Machine-learning estimates, not calculations

crystal & method & remark & result \\
\hline
rhombohedral Ti$_2$O$_3$(0001)/rocksaline MgMoN$_2$(0001) & surrogate r²SCAN+rVV10 & this method failed a lab check: work of separation & ideal work of separation (W$_{sep}$) 1.4 J/m² \\
cubic MgAu(110)/cubic SrZrO$_3$(110) & surrogate r²SCAN+rVV10 & this method failed a lab check: work of separation & ideal work of separation (W$_{sep}$) 1.4 J/m² \\
CsCl-type HoHg(100)/bcc Nb(110) & surrogate r²SCAN+rVV10 & - & ideal work of separation (W$_{sep}$) 3 J/m² \\
hexagonal WC(11$\bar{2}$0)/trigonal NiTe$_2$(0001) & surrogate r²SCAN+rVV10 & - & ideal work of separation (W$_{sep}$) 1.8 J/m² \\
P63/mmc Ti3SiC2(0001) on Immm Ti3B4(001) & surrogate r²SCAN+rVV10 & - & ideal work of separation (W$_{sep}$) 4.1 J/m² \\
Al(111) on zircon-type YVO$_4$(100) & surrogate r²SCAN+rVV10 & this method failed a lab check: a work of adhesion's change between two substrates & separation work 0.9 J/m² \\
cubic SrMg(111)/hexagonal La(0001) & surrogate r²SCAN+rVV10 & - & ideal work of separation (W$_{sep}$) 1.5 J/m² \\
α-Ti$_3$SiC$_2$(0001)/β-Ta$_2$N(10$\bar{1}$0) & surrogate r²SCAN+rVV10 & - & ideal work of separation (W$_{sep}$) 4.2 J/m² \\
hexagonal Ti(10$\bar{1}$0)/zinc-blende BeTe(110) & surrogate r²SCAN+rVV10 & this method failed a lab check: work of separation & ideal work of separation (W$_{sep}$) 2 J/m² \\
Fm-3m YSe(100) on I-42m Cu2ZnGeSe4(001) & surrogate r²SCAN+rVV10 & this method failed a lab check: work of separation & ideal work of separation (W$_{sep}$) 1 J/m² \\
tetragonal AgTcO$_4$(112)/rhombohedral CdCl$_2$(0001) & surrogate r²SCAN+rVV10 & - & ideal work of separation (W$_{sep}$) 0.2 J/m² \\
cubic SrTe(100)/cubic Li$_2$AgSb(100) & surrogate r²SCAN+rVV10 & - & ideal work of separation (W$_{sep}$) 0.9 J/m² \\